Surrogate-model predictions

1. wurtzite ZnO in P6_3mc, In_{Zn}–Co_{i} center: ML-predicted DFT-HSE06 association energy (positive means attraction) for (In_{Zn}–Co_{i})^{+2} formed from In_{Zn}^{+1} + Co_{i}^{+1} -0.61 eV